Task: estimate the ML-r2SCAN+rVV10 result for Cr₂O₃(0001) [R3̄c]/CaAgP(101̄0) [P6̄2m] (remark: this method failed a lab check).
Answer: work of separation 1.8 J/m^2

Q: What does ML-r2SCAN+rVV10 give for Pm-3m KMgF3(100) on P41212 MgAs4(101) (remark: this method failed a lab check)?
A: The work of separation is 0.5 J/m^2.